Machine-learning estimates, not calculations

Crystal  Theory  Remark  Work of separation [J/m²]
cubic CoSi2(111) covered by tetragonal VNi3(101)  surrogate r2SCAN+rVV10  -  4.91
cubic SiGe(110) covered by hexagonal NbGe2(10-10)  surrogate r2SCAN+rVV10  this method failed a lab check: work of separation  2.24
cubic PtP2(100) covered by hexagonal YSi2(11-20)  surrogate r2SCAN+rVV10  this method failed a lab check: work of separation  1.64
Pt3Sn(111) on TiSi2(001) (C54 structure)  surrogate r2SCAN+rVV10  this method has passed no lab check, and failed one on pairs that react  3.69
hexagonal Ho(0001) covered by cubic Cs(100)  surrogate r2SCAN+rVV10  -  0.61
rhombohedral La4Ti3O12(0001) covered by monoclinic MoO2(100)  surrogate r2SCAN+rVV10  this method failed a lab check: work of separation  1.16
cubic Ge(100) covered by tetragonal ZnGa2Se4(001)  surrogate r2SCAN+rVV10  -  1.5
cubic RbCl(100) covered by rhombohedral PtCoO2(0001)  surrogate r2SCAN+rVV10  this method failed a lab check: work of separation  0.86
TaN(10-10) (P-62m) covered by orthorhombic ScSi(001)  surrogate r2SCAN+rVV10  -  3.3
trigonal SrMg2As2(10-11) covered by rhombohedral GaF3(11-20)  surrogate r2SCAN+rVV10  -  0.96
Fm-3m Pd(110) on P4/mbm Ta3B2(100)  surrogate r2SCAN+rVV10  -  5.74
cubic ScS(100) covered by tetragonal CoSn2(110)  surrogate r2SCAN+rVV10  -  1.13
hexagonal SrPd5(11-21) covered by hexagonal Ti3SiC2(0001)  surrogate r2SCAN+rVV10  -  4.41
orthorhombic Ba3P4(100) covered by orthorhombic BaAg2(011)  surrogate r2SCAN+rVV10  this method failed a lab check: work of separation  0.95
orthorhombic RuGa2(111) covered by tetragonal ZnF2(100)  surrogate r2SCAN+rVV10  -  0.71
hexagonal Cd(0001) covered by cubic HoTe(100)  surrogate r2SCAN+rVV10  -  0.92
orthorhombic Cu3Al(100) covered by cubic YIr2(111)  surrogate r2SCAN+rVV10  -  3.42
hexagonal LaSeF(0001) covered by monoclinic MoTe2(001)  surrogate r2SCAN+rVV10  this method failed a lab check: work of separation  0.39
tetragonal CoSn2(101) covered by cubic TbHg(100)  surrogate r2SCAN+rVV10  -  2.57
Bi(0001)/ScB2(10−11) (aluminium diboride type)  surrogate r2SCAN+rVV10  this method has passed no lab check, and failed one on pairs that react  1.21
W(110) (Im-3m) covered by cubic Ir(111)  surrogate r2SCAN+rVV10  -  6.13
P21/c GeS2(001) on Fm-3m Na2O(111)  surrogate r2SCAN+rVV10  -  0.38
tetragonal In(001) covered by orthorhombic LaRh(111)  surrogate r2SCAN+rVV10  -  1.89
cubic CoSi(100) covered by cubic LiGa(100)  surrogate r2SCAN+rVV10  -  2.43
triclinic Ca2V2O7(001) covered by hexagonal Ru(10-10)  surrogate r2SCAN+rVV10  this method failed a lab check: work of separation  1.4
tetragonal MgGeAs2(110) covered by cubic Ag(100)  surrogate r2SCAN+rVV10  this method failed a lab check: work of separation  1.23
I4/mmm NbGa3(101) on R-3 CaPdF6(11-20)  surrogate r2SCAN+rVV10  this method failed a lab check: work of separation  3.06
Pm-3m LuPd(111) on P63/mmc NbSe2(0001)  surrogate r2SCAN+rVV10  -  2.26
Pm-3m TbMg(100) on Pnma IrGe(001)  surrogate r2SCAN+rVV10  -  3.64
Fm-3m Pt(110) on Pnma Ni2Ge(100)  surrogate r2SCAN+rVV10  -  4.24
Cmcm VB(010) on C2/m HgCdO2(100)  surrogate r2SCAN+rVV10  this method failed a lab check: work of separation  3.21
tetragonal Ba3SiO5(112) covered by tetragonal Nb5Te4(100)  surrogate r2SCAN+rVV10  this method failed a lab check: work of separation  0.33